Calculated results with some random noise added

approximate HSE06 run on monoclinic HfO2 (space group P21/c), Mg substituting for Hf adjacent to N at a site normally held by O finished: pair binding energy at total charge 0 = 1.29 eV
approximate HSE06 run on monoclinic ZrO2 (space group P21/c), nearest-neighbor pair of calcium on the zirconium site and carbon substituting for oxygen (remark: the host may rearrange around C_O–Ca_Zr(+2)) finished: transition level above valence band (+4/+2) = 2.61 eV